Machine-learning estimates, not calculations

Formula, Theory, Remark, W_sep [J m⁻²]
cubic Nb3Al2C(110) with a hexagonal PtSn(10-11) overlayer, ML-r2SCAN+rVV10, -, 3.64
monoclinic Zn3Mo2O9(001) with a hexagonal Ru(0001) overlayer, ML-r2SCAN+rVV10, this method failed a lab check: work of separation, 1.6
orthorhombic Ba2ZnBi2(011) with a cubic Laves phase HfMo2(110) overlayer, ML-r2SCAN+rVV10, this method failed a lab check: work of separation, 2.05
orthorhombic VB(010) with a cubic LaZn(110) overlayer, ML-r2SCAN+rVV10, -, 3.26
hexagonal Ru(10-11) with a tetragonal TiAlN2(110) [rock salt (100)] overlayer, ML-r2SCAN+rVV10, -, 3.17
cubic LuPd(111) with an orthorhombic Cu2GeTe3(010) overlayer, ML-r2SCAN+rVV10, -, 2.12
Fdd2 PtF4(100) on P41212 SiO2(101), ML-r2SCAN+rVV10, -, 2.37
P63/mmc Tm(0001) on P63/mmc GaS(0001), ML-r2SCAN+rVV10, this method failed a lab check: work of separation, 1.8
vacancy-ordered double perovskite Cs2ZrCl6(100) with an orthorhombic BaPd(010) overlayer, ML-r2SCAN+rVV10, this method failed a lab check: work of separation, 0.24
orthorhombic HfGeTe4(010) with a CsCl-type PrCd(100) overlayer, ML-r2SCAN+rVV10, this method failed a lab check: work of separation, 1.85
trigonal TiTe2(0001) with a hexagonal La(0001) overlayer, ML-r2SCAN+rVV10, -, 2.08
cubic ErSb(100) with a η′-Cu6Sn5(110) overlayer, ML-r2SCAN+rVV10, -, 1.26